amorphous silicon yttrium oxynitride (Si0.53Y0.47O0.775N0.66) was studied in ML-r2SCAN (remark: a learned potential made the glass), where its static dielectric constant equals 13.7. A (30-1) slab of Tl4BaTe7 [C2, monoclinic] was studied in ML-r2SCAN, where its ionization potential (IP) equals 4.70 eV. Within ML-r2SCAN+rVV10 with HSE06 band edges, a film of NbRu(101) [P4/mmm] on BaMg2P2(0001) [P-3m1] (remark: this method failed a lab check) is found to have an E_c − E_F at the interface of 0.16 eV. Within ML-HSE06, amorphous lanthanum tantalum silicon oxynitride (La0.38Ta0.38Si0.24ON0.667) (remark: a learned potential made the glass) is found to have a predicted band gap including tail states of 3.65 eV. Zn on Tl's site in Cs5TlCl6 [C2/m] (in the growth that favours it most) was studied in ML-r2SCAN+rVV10 with HSE06 band edges (remark: further charges may be stable), where its formation energy for E_F in the middle of the band gap equals 1.22 eV. Within ML-r2SCAN, a (10-11) slab of Sc2ZrN2 [R-3m, rhombohedral] is found to have a WF of 3.09 eV. SrPtS3 [Pnma, orthorhombic] was studied in ML-r2SCAN, where its E_form equals -1.20 eV per atom. The (01-18) surface of Ti4Si15S21 [R-3m] was studied in ML-r2SCAN, where its WF equals 4.95 eV. Ca2RuPdGa4 [Amm2, orthorhombic] was studied in ML-r2SCAN, where its plasma energy equals 4.24 eV. Ca3Ga2Si3O12 garnet was studied in ML-r2SCAN, where its electronic contribution to the dielectric constant from r2SCAN equals 3.21. A (101) slab of CsV3O8 [P2_1/m, monoclinic] was studied in ML-r2SCAN, where its ionization potential (IP) equals 6.95 eV. CuRhMn4Te8 [P-42m] was studied in ML-r2SCAN+rVV10 (remark: without LO-TO splitting), where its highest optical phonon frequency at Γ equals 220 cm-1. an In0.5Al0.0625Ga0.4375As/CdSe heterostructure (substrate: GaSb(001)) was studied in ML-HSE06 + SOC (remark: this method failed a lab check), where its valence band step from CdSe to In0.5Al0.0625Ga0.4375As equals 0.89 eV. Within ML-r2SCAN+rVV10, AgLa3Y3In3Te2Se12 [P3] is found to have a shear modulus μ of 22.4 GPa. Within ML-r2SCAN, PbNpF7 [P2_1/m, monoclinic] is found to have a hole effective mass of 9.8 m_0. Interstitial H (H_i) in HgCd2SeS2 [Cmc2_1, orthorhombic] was studied in ML-r2SCAN+rVV10 with HSE06 band edges (remark: further charges may be stable), where its (+/0) donor level above the valence band equals 1.37 eV. Within ML-r2SCAN, CsMoF7 [Pa-3] is found to have a static dielectric constant κ of 5.85. A (001) slab of NaLi7Ce16N24 [P2_1/c, monoclinic] was studied in ML-r2SCAN, where its ionization potential (IP) equals 3.22 eV. Sc4SbTe3 [R-3m, rhombohedral] was studied in ML-r2SCAN+rVV10, where its E_form equals -1.28 eV per atom. an amorphous SiO2/HfO2 stack with a layer of titanium oxide at a cation areal density of 3.6×10¹⁴ cm⁻² was studied in ML-r2SCAN (remark: a learned potential made the glass; this method failed a lab check; the HfO2 is largely crystalline), where its shift in threshold voltage equals -0.090 V. The (11-1) surface of MgRhCuCdSb2 [Cc] was studied in ML-r2SCAN+rVV10, where its WF equals 4.29 eV. Within ML-HSE06 + SOC, In0.625Ga0.375As0.875P0.125/In0.6875Al0.3125As0.625P0.375 on In0.625Al0.375As(001) (remark: this method failed a lab check) is found to have a valence band step from In0.6875Al0.3125As0.625P0.375 to In0.625Ga0.375As0.875P0.125 of 0.25 eV. Within ML-r2SCAN, MgHf3Nb4 [Pm-3m, cubic] is found to have an E_form of 0.13 eV per atom. Sc2Nb3Ge4 [P21/c] was studied in ML-r2SCAN, where its shear modulus μ equals 95 GPa.